Surrogate-model predictions

[ML-predicted r2SCAN+rVV10] cubic iridium (100) on top of L12 TmIn₃ (110): W_sep = 3.97 J/m2
[ML-predicted r2SCAN+rVV10] cubic Laves phase NdMg₂ (110) on top of M'-type gadolinium tantalate (010) (remark: this method failed a lab check: work of separation): W_sep = 1.31 J/m2
[ML-predicted r2SCAN+rVV10] orthorhombic trinickel boride (010) on top of cubic TmAu (111): W_sep = 3.81 J/m2
[ML-predicted r2SCAN+rVV10] B2 NdCd (100) on top of CsCl-type PrMg (100): W_sep = 2.48 J/m2